{"compound": "Zr₂GeN", "space_group": "#166", "method": "ML-DFT (r2SCAN)", "reflectance dip wavelength [nm]": 615}
{"compound": "HfMg4Te4S2", "space_group": "C2/c", "method": "ML-r2SCAN+rVV10 shifted to the HSE06 gap", "direct absorption coefficient at 589 nm [per μm]": 1.3}
{"compound": "ZnBiF₆", "space_group": "#148", "method": "ML-DFT (r2SCAN)", "C11 [GPa]": 33}
{"compound": "Na₄Be₃(AsO₄)₃Cl", "space_group": "#218", "method": "ML-r2SCAN shifted to the HSE06 gap", "threshold energy for direct absorption of 1 per micrometer [eV]": 6.52}